Estimates, from a fitted model

# ML-estimated melting temperature T_m [K]
PrTe3S: 1222
NiGaAlKF₉: 1230
Nb8.56Fe4.44: 1842
Ag₃Sb₀.₃As₀.₇S₃: 749
Ta₃S₄ (P6₃/m, hexagonal): 1857
Pd₂RbI₅: 652
K₁.₀₈Cu₀.₉₂: 539
ordered Ho₂Hf₀.₅Zr₀.₅Ti₄O₁₃: 1964